Estimated by a model fitted to DFT

compound & theory & work of separation [J/m²] \\
\hline
P3121 AlAsO4(10-12) on Pm-3m CsAu(110) & ML-estimated r2SCAN+rVV10 & 1.61 \\
cubic Fe3O4 (111)/bcc Na (100) interface & ML-estimated r2SCAN+rVV10 & 1.68 \\